Surrogate-model predictions

P63/mcm Ti5Si3(10-10) on R3m ZrCl2(0001); ML-r²SCAN+rVV10 (remark: this method failed a lab check: work of separation); interface separation energy 0.62 J/m²
MnPt(001) [P4/mmm]/TaN(11-20) [P-62m]; ML-r²SCAN+rVV10; interface separation energy 3.45 J/m²
IrO₂(100) [P4₂/mnm]/GdSb(100) [Fm-3m]; ML-r²SCAN+rVV10; interface separation energy 3.24 J/m²
Ti(0001) [P6₃/mmc]/InGaSb₂(100) [P-4m2] [zincblende (110)]; ML-r²SCAN+rVV10 (remark: this method failed a lab check: work of separation); interface separation energy 2.41 J/m²
interface between AgMg(110) and AlPO₄(10−12) (berlinite type); ML-r²SCAN+rVV10 (remark: this method failed a lab check: a work of adhesion's change between two substrates); work of interfacial separation per unit area 0.78 J/m²
interface between CoAl(110) and Pt-ended PtCoO₂(0001) (delafossite type); ML-r²SCAN+rVV10 (remark: this method has passed no lab check, and failed one on pairs that react); work of interfacial separation per unit area 5.69 J/m²
Cu₃Al(001) [Pmmn]/Nb₃Au(100) [Pm-3n]; ML-r²SCAN+rVV10; interface separation energy 3.51 J/m²
Nb₃Se₄(10-10) [P6₃/m]/Ni₂In₃(10-10) [P-3m1]; ML-r²SCAN+rVV10; interface separation energy 1.48 J/m²